# ML estimates for possibly hypothetical materials (not first-principles results)

Calculations on the (331) surface of AgPd2Pt (space group Fm-3m) with an ML model of the study of adsorption in HSE06+D4 (starting from r²SCAN's structures) yield an adsorption energy of CO by HSE06+D4 of -2.28 eV.

Calculations on the (011̄5) surface plane of Pd₂Ni₃BiO₈ (space group No. 12) with ML-r2SCAN yield a work function of 5.09 eV.

With ML-r²SCAN+rVV10 with HSE06 band edges, we obtain for Er₂O₂Se(011̄1) with a Co₂MnSi(111) overlayer (remark: this method failed a lab check; 4f levels left out) an electron barrier of 1.07 eV.

With ML-r²SCAN+rVV10, we obtain for CuAu(101) on Sr2TiO4(001) (K2NiF4 structure) (remark: this method failed a lab check) a work of separation of 0.92 J/m².

With ML-r2SCAN, we obtain for Ca₂NiMg₄Ge₂ (space group No. 139) a plasma frequency of 2.84 eV.

With ML-r2SCAN, we obtain for HfZrClP (space group P-6m2) an estimated band gap of 0.00 eV.

With ML-r2SCAN, we obtain for Rb₃Al₃Si₂₀ (space group No. 223) a bulk modulus of 76 GPa.

With ML-r²SCAN+U, we obtain for Sr₂MnAsO₆ (space group No. 14) an estimated band gap of 0.64 eV.

With ML-r²SCAN with hybrid band edges, we obtain for the a-Si₀.₈Ta₀.₂O₂.₁–GaAs interface (remark: a learned potential made the glass; this method failed a lab check) an electron barrier of 2.65 eV.

Calculations on NbAu2 (space group Fd-3m) with ML-r2SCAN yield an estimated band gap of 0.00 eV.

Calculations on Mn₅Po₂F (space group No. 120) with ML-r²SCAN+rVV10 yield an estimated band gap of 0.16 eV.

Calculations on SmSI(0001) with a HfMo₂(100) overlayer with ML-r²SCAN+rVV10 with HSE06 band edges (remark: this method failed a lab check; 4f levels left out) yield an electron barrier of 0.40 eV.

With ML-r2SCAN, we obtain for a neutral vacant technetium site (Va_Tc) in ZnTc₂O₈ (space group No. 147) (in the technetium-rich limit) a formation energy of 8.76 eV.

Calculations on a-AsSbTeS (atomic ratio As:Sb:Te:S = 13:21:13:53) with ML-r²SCAN+D3 (remark: a learned potential made the glass) yield an estimated gap without tail states of 1.46 eV.

Calculations on BeRe₂S₇O₂₂ (space group No. 26) with ML-r²SCAN+rVV10 yield a mean lattice thermal conductivity with one isotope of each element at 300 K by the Boltzmann equation in r2SCAN of 0.99 W/(m K).

With ML-r2SCAN, we obtain for Ba₃Sc₄O₉ (space group No. 148) an electronic permittivity of 4.29.

Calculations on ScSrPd₂Ni₂ (space group No. 164) with ML-r2SCAN yield a plasma frequency of 3.47 eV.

With ML-HSE06+SOC, we obtain for Al0.75Ga0.25As/Hg0.125Mg0.875S on GaAs(001) (remark: this method failed a lab check) a hole barrier from the first layer into the second of 1.82 eV.

With ML-r²SCAN+rVV10, we obtain for PdSe₂(001) on TlInS₂(101̄0) (remark: this method failed a lab check) a work of separation of 0.29 J/m².

With ML-r²SCAN with hybrid band edges, we obtain for the a-Pr₀.₇In₀.₃O₁.₅–GaN interface (remark: a learned potential made the glass; this method failed a lab check; 4f levels left out) an electron barrier of 0.28 eV.

Calculations on the AlGaAs₂(110)/YGa interface with ML-r²SCAN with HSE06 band edges (remark: this method failed a lab check) yield an electron barrier of 0.68 eV.

With ML-r2SCAN, we obtain for WRhNi₄ (space group No. 47) a bulk modulus of 258 GPa.

With ML-r²SCAN+rVV10, we obtain for BiTaO₄ (space group No. 141) a shear modulus of 37.1 GPa.

Calculations on Se and Ti on each other's sites in YTiIrSe5 (space group C2) (charge: 0) with ML-r²SCAN+rVV10 yield an energy to exchange two nearby atoms of 4.01 eV.

With ML-r²SCAN+rVV10, we obtain for Mg₂GeTe₄ (space group No. 62) an estimated band gap of 0.74 eV.

Calculations on the ZnTe(001)/Mo interface with ML-r2SCAN yield an interface energy of 1.64 J/m².

With ML-r²SCAN+rVV10 with HSE06 band edges, we obtain for 1L-phosphorene contacted by TiN(110) (remark: this method failed a lab check) an electron barrier of 0.42 eV.

Calculations on a-Al₁₈.₆Nb₁₅.₃O₆₆.₁ with ML-r2SCAN (remark: a learned potential made the glass) yield a static dielectric constant of 14.1.

Calculations on the (Mn_Co + Co_Mn) defect complex in Y₄MnCo₃Ge₄ (space group No. 187) (charge: 0) with ML-r2SCAN yield an energy to exchange two nearby atoms of 0.21 eV.

With ML-r²SCAN+rVV10, we obtain for K₂Se(110) on Sm₂O₂S(011̄1) (remark: this method failed a lab check) a work of separation of 0.44 J/m².

Calculations on the (0001) surface of NaTh2S3 (space group P-3m1) with ML-r2SCAN yield a work function of 1.38 eV.

Calculations on ScHfPSe (space group No. 160) with ML-r2SCAN yield a formation energy of -1.64 eV per atom.